rhombohedral Li$_{2}$MnMoO$_{6}$ (R3) by ML-r²SCAN+U shifted to the HSE06 gap => long-wavelength refractive-index anisotropy 0.04
monoclinic HfTaO$_{5}$ (C2/c) by ML-HSE06 => electronic polarizability 12 Å³ per formula unit
Ag2SnTeS2 (Cmc21) by ML-r2SCAN => vib. free energy (298 K) -54 meV/atom
rhombohedral Ir$_{3}$Fe$_{2}$Al$_{2}$ (R$\bar{3}$m) by ML-r2SCAN => d(log moment)/d(log volume) 0.6
monoclinic PaW (P2$_{1}$/m) by ML-r2SCAN => C$_{13}$ 124 GPa
Sc3RuGa3Ge2 (P-62m) by ML-r2SCAN => reflectance R(λ$_{dip}$) 46 %
HfMg3Zn5Ga14 (Immm) by ML-r2SCAN => imaginary part of the interband dielectric function at 0.75 eV 102
trigonal Cd$_{2}$H$_{3}$I (P$\bar{3}$m1) by ML-r²SCAN shifted to the HSE06 gap => refractive index at 589 nm (E ⊥ c) 2.4